Rough figures, taken from calculations and perturbed at random

1. gallium mononitride in P6$_{3}$mc, V$_{Ga}$-mediated Ti$_{Ga}$ diffusion, wurtzite, -2 charge state: approximate r²SCAN migration barrier in the (0 0 1) plane 2.69 eV
2. carborundum in P6$_{3}$mc, diffusion of interstitial germanium, 4H, +2 charge state: approximate r²SCAN migration barrier in the (0 0 1) plane 1.79 eV
3. monoclinic hafnium(IV) oxide in P2$_{1}$/c, aluminum–zirconium complex (Al$_{Hf}$–Zr$_{Hf}$): approximate HSE06 (remark: the host may rearrange around Al_Hf–Zr_Hf(+1); the host may rearrange around Al_Hf(+1)) complex binding energy (positive = bound) for Fermi level at the host's own trapped hole's level 0.22 eV
4. wurtzite AlN in P63mc, Ca on Al's site next to a vacancy of Al: approximate HSE06 (remark: the host may rearrange around Ca_Al–v_Al(-1); Ca_Al–v_Al can rearrange into a lower defect) (−1/−2) double acceptor level above the valence band 2.37 eV
5. α-quartz silicon(IV) oxide in P3$_{2}$21, arsenic–magnesium complex (As$_{Si}$–Mg$_{Si}$): approximate HSE06 (remark: the host may rearrange around As_Si–Mg_Si(+2); the host may rearrange around As_Si–Mg_Si(+1)) (+2/+1) double donor level above the valence band 1.41 eV
6. alpha-aluminum(III) oxide in R$\bar{3}$c, lanthanum–lanthanum complex (La$_{Al}$–La$_{Al}$): approximate HSE06 complex binding energy (positive = bound) for Fermi energy at mid-gap 0.27 eV